Hf₂Ti₂Zn₃SN (P1̄, #2) was studied in ML-r2SCAN, where its intrinsic resistivity at 300 K equals 88 uOhm cm.